Learned estimates of DFT results for possibly hypothetical materials.

Task: estimate the ML-HSE06 hybrid DFT result for the Y_Au defect in Au2O3 (space group Fdd2, No. 43) (remark: further charges may be stable).
Answer: transition level below conduction band (+1/0) 2.0 eV

Task: estimate the ML-HSE06 hybrid DFT result for the N_S defect in IrSbS (space group Pbca, No. 61) (remark: further charges may be stable).
Answer: transition level below conduction band (+1/0) 1.7 eV

Task: estimate the ML-r²SCAN with HSE06 band edges result for the S_i defect in B3 CaS (remark: further charges may be stable).
Answer: transition level below conduction band (+1/0) 3.8 eV

Q: What does ML-HSE06 hybrid DFT give for the Br_Se defect in CdSe (space group P63mc, No. 186) (remark: further charges may be stable)?
A: The transition level below conduction band (+1/0) is 0.0 eV.

Task: estimate the ML-HSE06 hybrid DFT result for the V_H defect in C9H5Sb3 (space group P21/c, No. 14) (remark: further charges may be stable).
Answer: transition level below conduction band (+1/0) 1.4 eV

Task: estimate the ML-r²SCAN+rVV10 with HSE06 band edges result for La on Hg's site in HgCd3Te4 (space group P-43m) (remark: further charges may be stable).
Answer: transition level below conduction band (+1/0) 0.0 eV

Task: estimate the ML-r²SCAN with HSE06 band edges result for Al on In's site in Cd3In2Te3As6 (space group C2/c) (remark: further charges may be stable).
Answer: transition level below conduction band (+1/0) 0.9 eV

Task: estimate the ML-r²SCAN with HSE06 band edges result for the H_i defect in BaNi2O2 (space group I41/amd, No. 141) (remark: further charges may be stable).
Answer: transition level below conduction band (+1/0) 1.0 eV

Task: estimate the ML-HSE06 hybrid DFT result for vanadium incorporated on the zirconium sublattice in BaZrO3 (space group R-3c, No. 167) (remark: further charges may be stable).
Answer: transition level below conduction band (+1/0) 2.6 eV

Task: estimate the ML-DD-RSH-CAM result for F on S's site in Gd2S3 (space group Ia-3) (remark: further charges may be stable).
Answer: transition level below conduction band (+1/0) 0.2 eV

Q: What does ML-r²SCAN+rVV10 with HSE06 band edges give for the H_i defect in Ba5Sb4 (space group Cmce, No. 64) (remark: further charges may be stable)?
A: The transition level below conduction band (+1/0) is 0.3 eV.

Task: estimate the ML-r²SCAN with HSE06 band edges result for N on Si's site in ZnGa2SiAs4 (space group I-42m) (remark: further charges may be stable).
Answer: transition level below conduction band (+1/0) 0.9 eV

Q: What does ML-HSE06 hybrid DFT give for the Mn_Mo defect in BaMo4O8(PO4)2 (space group I-42m, No. 121) (remark: further charges may be stable)?
A: The transition level below conduction band (+1/0) is 2.9 eV.

Q: What does ML-r²SCAN with HSE06 band edges give for the P_Se defect in BiRhSe (space group P213, No. 198) (remark: further charges may be stable)?
A: The transition level below conduction band (+1/0) is 0.5 eV.

Task: estimate the ML-DD-RSH-CAM result for the Sb_Ge defect in Ag2GeO3 (space group P212121, No. 19) (remark: further charges may be stable).
Answer: transition level below conduction band (+1/0) 0.4 eV

Task: estimate the ML-DD-RSH-CAM result for As vacancy in Ba16CaMg7In16As32 (space group C2/m) (remark: further charges may be stable).
Answer: transition level below conduction band (+1/0) 0.3 eV

Q: What does ML-HSE06 hybrid DFT give for the N_Mn defect in MnFeHfN3 (space group Cm, No. 8) (remark: further charges may be stable)?
A: The transition level below conduction band (+1/0) is 1.2 eV.

Q: What does ML-r²SCAN with HSE06 band edges give for Dy on Cd's site in HgCd2ZnSe4 (space group P-42m) (remark: further charges may be stable; 4f levels left out)?
A: The transition level below conduction band (+1/0) is 0.0 eV.

Task: estimate the ML-DD-RSH-CAM result for the Mo_Ta defect in PrTaO4 (space group P21/c, No. 14) (remark: further charges may be stable; 4f levels left out).
Answer: transition level below conduction band (+1/0) 2.2 eV

Task: estimate the ML-HSE06 hybrid DFT result for the Te_N defect in TiNI (space group Pmmn, No. 59) (remark: further charges may be stable).
Answer: transition level below conduction band (+1/0) 0.0 eV

Q: What does ML-r²SCAN with HSE06 band edges give for the N_O defect in Ca4Al2Si2O11 (space group C2, No. 5) (remark: further charges may be stable)?
A: The transition level below conduction band (+1/0) is 5.8 eV.

Q: What does ML-HSE06 hybrid DFT give for the S_P defect in Sr3Al2P4 (space group C2/c, No. 15) (remark: further charges may be stable)?
A: The transition level below conduction band (+1/0) is 0.1 eV.

Q: What does ML-DD-RSH-CAM give for F on Se's site in CoBiSe (space group P213) (remark: further charges may be stable)?
A: The transition level below conduction band (+1/0) is 0.1 eV.

Task: estimate the ML-r²SCAN with HSE06 band edges result for Pm on Ba's site in Ba4Mg2P3N (space group P63) (remark: further charges may be stable; 4f levels left out).
Answer: transition level below conduction band (+1/0) 0.0 eV

Q: What does ML-HSE06 hybrid DFT give for the U_i defect in SrS (space group Fm-3m, No. 225) (remark: further charges may be stable)?
A: The transition level below conduction band (+1/0) is 0.9 eV.

Q: What does ML-r²SCAN with HSE06 band edges give for the Cl_O defect in Cu2MoO4 (space group P-1, No. 2) (remark: further charges may be stable)?
A: The transition level below conduction band (+1/0) is 1.2 eV.

Q: What does ML-HSE06 hybrid DFT give for the W_O defect in Mg2HfO4 (space group C2/m, No. 12) (remark: further charges may be stable)?
A: The transition level below conduction band (+1/0) is 1.7 eV.

Task: estimate the ML-HSE06 hybrid DFT result for the As_Ge defect in ZnGeAsP (space group Cc, No. 9) (remark: further charges may be stable).
Answer: transition level below conduction band (+1/0) 0.5 eV

Task: estimate the ML-DD-RSH-CAM result for the O_i defect in GeO2 (space group P42/mnm, No. 136) (remark: further charges may be stable).
Answer: transition level below conduction band (+1/0) 3.5 eV

Q: What does ML-r²SCAN with HSE06 band edges give for S on P's site in IrP3 (space group Im-3) (remark: further charges may be stable)?
A: The transition level below conduction band (+1/0) is 0.7 eV.

Q: What does ML-HSE06 hybrid DFT give for F on S's site in Bi2SiS5 (space group P212121) (remark: further charges may be stable)?
A: The transition level below conduction band (+1/0) is 0.2 eV.

Q: What does ML-HSE06 hybrid DFT give for the Zn_Ni defect in Y2MgNiO6 (space group P21/c, No. 14) (remark: further charges may be stable)?
A: The transition level below conduction band (+1/0) is 2.5 eV.